Formula	Theory	Remark	Modulus of elasticity [GPa]
amorphous In26Hf22Se21S31	ML-r2SCAN+rVV10	a learned potential made the glass	43.7
amorphous (Al2O3)0.316(TiO2)0.382(SrO)0.303	ML-r2SCAN+rVV10	a learned potential made the glass	95
amorphous Ge34As6Te55Se5	ML-r2SCAN+rVV10	a learned potential made the glass	22.7
amorphous Fe69Hf18Si7Mo6	ML-r2SCAN	a learned potential made the glass; the modulus is about 15% above a fully relaxed glass's	134
amorphous Sn5Ge29As23Te43	ML-r2SCAN+rVV10	a learned potential made the glass	26.8
amorphous (ZrO2)0.71(La2O3)0.2(Bi2O3)0.09	ML-r2SCAN+rVV10	a learned potential made the glass	99
amorphous (B2O3)0.26(SiO2)0.455(ZnO)0.247(P2O5)0.039	ML-r2SCAN+rVV10	a learned potential made the glass	46.1
amorphous Ge16Si39Te24Se21	ML-r2SCAN+rVV10	a learned potential made the glass	35.2
amorphous Y0.83Zn0.17O0.829N0.39	ML-r2SCAN+rVV10	a learned potential made the glass	104
amorphous Ti33Si10Sb57	ML-r2SCAN+rVV10	a learned potential made the glass	60
amorphous Sn32Zn31Si26In11 oxide	ML-r2SCAN+rVV10	a learned potential made the glass	98
amorphous (SiO2)0.601(B2O3)0.224(La2O3)0.175	ML-r2SCAN+rVV10	a learned potential made the glass	60